In place of calculations or measurements, all entries below give a machine-learned model's estimate of what the named method would yield. Some random noise has been added.

Modelling an interstitial O atom at the buried interface of LaH2 (relaxed from COD 1538926)-covered Si(111) (remark: an idealized interface) with ML-r2SCAN, one finds that the segregation energy (energy change on moving the dopant from inside the semiconductor to its most stable interface site) is -2.3 eV.
With the ML-r2SCAN functional, the segregation energy per atom (most stable interface position minus a position inside the semiconductor) for the HfOs/Si(110) interface with a single Ta interstitial (remark: an idealized interface) works out to -2.8 eV.
The best-site segregation energy (interface minus semiconductor interior) for Ga occupying one Si site at the plane of contact between Ta5Si3 and Si(111) (remark: an idealized interface), according to ML-r2SCAN, is -1.1 eV.
System: the LaGa2 (relaxed from COD 8101139)/Si(001) heterointerface hosting interstitial vanadium (remark: an idealized interface); functional: ML-r2SCAN; bulk-to-interface segregation energy: -1.57 eV.
Within ML-r2SCAN, the segregation energy (final minus initial energy as the dopant leaves the semiconductor interior for the best interface site) for P on the Si sublattice at the YAs/Si(001) interface (remark: an idealized interface) comes to -1.0 eV.
What does ML-r2SCAN give for the dopant segregation energy (best interface site relative to the semiconductor interior, negative if the interface is preferred) of one Au atom in an interstitial position where CaAl2 meets Si(001) (remark: an idealized interface)? -2.9 eV.
For Bi substituting for Ge at the interface of GdSi on Ge(110) (remark: an idealized interface), we find the ML-r2SCAN segregation energy (best interface site versus semiconductor bulk, negative values favour pile-up) to be -1.9 eV.
Our ML-r2SCAN estimate of the dopant segregation energy (positive if the dopant prefers the semiconductor interior to every interface site) for the HfW2/Si(110) heterointerface hosting one Sc atom in an interstitial position (remark: an idealized interface) is about -1.9 eV.
If ML-r2SCAN is used for the Cr interstitial at the plane of contact between ScNi2Ga (relaxed from COD 1523490) and Si(001) (remark: an idealized interface), the resulting best-site segregation energy is about -1.7 eV.
With ML-r2SCAN, the best-site segregation energy for the Zn-on-Si substitution at the interface that Si(001) forms with RhSi (remark: an idealized interface) is -1.67 eV.
System: Bi occupying one Ge site at the interface between PdGe and Ge(001) (remark: an idealized interface); functional: ML-r2SCAN; interfacial segregation energy: -1.3 eV.
Q: What is the ML-r2SCAN energy of segregation (dopant at the optimal interface site minus dopant in the semiconductor) for an extra S atom between lattice sites sitting between the LaIr5 film and the Si(111) surface (remark: an idealized interface)? A: about -1.4 eV.
At the ML-r2SCAN level, the segregation energy (dopant energy at the best interface site minus that inside the semiconductor) for Ga occupying one Si site at the interface that SiGe(001) forms with Pt3Si (remark: an idealized interface) is -0.9 eV.
The ML-r2SCAN value of the segregation energy (negative when the best interface site is more stable than a site inside the semiconductor) for the Pd interstitial located at the SiGe(001)/Sc boundary (remark: an idealized interface) is about -1.30 eV.
We consider Au at an interstitial site at the junction of Zr2Rh (relaxed from COD 1524522) and Ge(111) (remark: an idealized interface), for which the ML-r2SCAN segregation energy (final minus initial energy as the dopant leaves the semiconductor interior for the best interface site) is -2.89 eV.
